Surrogate-model predictions

A-La2O3, substitutional Si on the La sublattice beside a C atom occupying an O site
functional: estimated HSE06
remark: shallow levels aren't counted
ε(+1/0) above the valence band maximum: 3.22 eV

polar orthorhombic HfO2, single Ti atom replacing Hf and Ta occupying one Hf site on neighbouring sites
functional: surrogate HSE06
remark: shallow levels aren't counted
+1/0 thermodynamic level (from VBM): 3.56 eV

ZrO2, substitutional Mg on the Zr sublattice diffusing with a Zr vacancy [-6], tetragonal
functional: surrogate r2SCAN
migration energy: 2.63 eV

α-Al2O3, nearest-neighbour configuration of the O interstitial and Sn at a site normally held by Al
functional: surrogate HSE06
remark: shallow levels aren't counted
transition level above valence band (+1/-1): 3.59 eV

SiGe, ordered as zinc blende (the real alloy is random), Se occupying one Si site as a nearest neighbour of one Li atom in an interstitial position
functional: ML-estimated HSE06
neutral complex dissociation energy: 0.44 eV

alpha-quartz SiO2 in P3221, iron replacing a silicon atom paired with nitrogen at an oxygen site
functional: ML-estimated HSE06
energy lowering upon pairing, Fe_Si(0) + N_O(+1) → Fe_Si–N_O(+1): 1.53 eV

α-GaN, Ga_i-N_i complex
functional: surrogate HSE06
pair binding energy at total charge +2: 2.69 eV

wurtzite ZnO, Pt atom at an interstitial site carrying total charge +2
functional: ML-HSE06
kinetic barrier to long-range diffusion: 1.24 eV

beta-Si3N4, nearest-neighbor pair of substitutional magnesium on the silicon sublattice and arsenic substituting for silicon
functional: ML-predicted HSE06
remark: shallow levels aren't counted
-1/-3 ionization level above the VBM: 4.56 eV

Hf0.5Zr0.5O2 in hafnia's polar orthorhombic form, with Hf and Zr in alternate (001) planes, zirconium replacing an oxygen atom beside germanium replacing a hafnium atom
functional: surrogate HSE06
binding energy (positive if they attract) (Ge_Hf(0) + Zr_O(+4) → Ge_Hf–Zr_O(+4)): 2.42 eV

cubic GaP, nearest-neighbor pair of tellurium in place of one phosphorus atom and aluminum on the gallium site
functional: ML-HSE06
binding energy with the Fermi level at the valence band's top: 0.01 eV

silicon, substitutional germanium on the silicon sublattice next to tungsten on the silicon site
functional: surrogate HSE06
remark: shallow levels aren't counted
transition level below conduction band (+1/0): 0.17 eV

β-Ga2O3, Na_Ga-Zr_Ga pair
functional: ML-predicted HSE06
remark: shallow levels aren't counted
thermodynamic charge transition level (+2/+1) from the valence band: 0.29 eV

rutile SnO2, one Sb atom in place of a host Sn atom immediately neighbouring Si substituting for Sn
functional: ML-HSE06
binding energy for Sb_Sn(+1) + Si_Sn(0) → Sb_Sn–Si_Sn(+1): 0.11 eV

diamond (C), complex of a single P atom replacing C and substitutional Ti on the C site at nearest-neighbour separation
functional: ML-predicted HSE06
association energy for P_C(0) + Ti_C(0) → P_C–Ti_C(0): -0.01 eV

wurtzite AlN, S on N's site next to interstitial Be
functional: ML-predicted HSE06
remark: shallow levels aren't counted
location of ε(+3/+1) above the valence band edge: 3.07 eV

rhombohedral perovskite LaAlO3, Sb substituting for La paired with a H_i interstitial
functional: estimated HSE06
neutral-state association energy: 1.56 eV

4H-SiC, aluminum atom occupying a silicon site next to an aluminum atom occupying a silicon site
functional: estimated HSE06
pair binding energy at total charge 0: 0.23 eV

CaF2 in Fm-3m, Si migration by the interstitial mechanism, fluorite-type, charge +2
functional: ML-estimated HSE06
migration energy: 1.52 eV

zinc-blende AlAs, first-neighbour pair formed by Be occupying one Al site and Ni at an interstitial site
functional: ML-predicted HSE06
remark: shallow levels aren't counted
0/-1 level, VBM-referenced: 0.98 eV

MgO in Fm-3m, B atom occupying a Mg site next to an extra, interstitial Co atom
functional: estimated HSE06
remark: shallow levels aren't counted
-1/-2 level, VBM-referenced: 6.19 eV

rutile GeO2 in P42/mnm, As_Ge-C_Ge pair
functional: ML-predicted HSE06
binding energy when E_F lies at mid-gap: 0.33 eV

cubic Y2O3, single Zn atom replacing Y and one N atom in an interstitial position on neighbouring sites
functional: ML-estimated HSE06
binding energy in the neutral charge state: 2.7 eV

zinc-blende InP in F-43m, As on In's site next to Re on In's site
functional: ML-HSE06
pair binding energy (As_In(+1) + Re_In(+1) → As_In–Re_In(+2)): 0.14 eV